Learned estimates of DFT results.

When the CoUSb5 (001) surface in P4/mmm is calculated with ML-DFT-r2SCAN, the workfunction is 4.53 eV.

When the Mo4CaBaRb4O16 (01-15) surface in R-3m is calculated with ML-DFT-r2SCAN, the specific surface energy is 0.34 J m⁻².

We ran ML-DFT-r2SCAN on amorphous Nb48Al42Sr10 oxide (remark: a learned potential made the glass) and found that its dielectric constant κ (static) is 14.5.

We ran ML-DFT-HSE06 on Dy14Mg3S24 in C2 and found that its formation energy per atom is -2.21 eV per atom.

When Be3FeH4 in P-43m is calculated with ML-DFT-r2SCAN, the formation energy per atom is 0.04 eV per atom.

We ran ML-DFT-r2SCAN on CuY4O7 in C2/m (temperature: 300) and found that its mean κ_lat at room temperature with no phonon–isotope scattering (r2SCAN phonon BTE) is 4.7 W/(m·K).

When the Sn3LiNa2P3 (0001) surface in R3m is calculated with ML-r2SCAN+rVV10, the specific surface energy is 0.50 J m⁻².

We ran ML-r2SCAN+rVV10 on AgBiP2S6 in R-3 and found that its K_0 is 27.4 GPa.